1. Y8KAs3Se4 in R-3m: ML-r2SCAN DOS at the Fermi level 0.41 per eV per atom
2. PdScRuP2 in I-4m2: ML-r2SCAN DOS at the Fermi level 0.47 per eV per atom
3. ZrNbGa2Pr2 in C2/m: ML-r2SCAN DOS at the Fermi level 0.7 per eV per atom
4. Ca3Zn4P3 in P-4m2: ML-r2SCAN DOS at the Fermi level 0.20 per eV per atom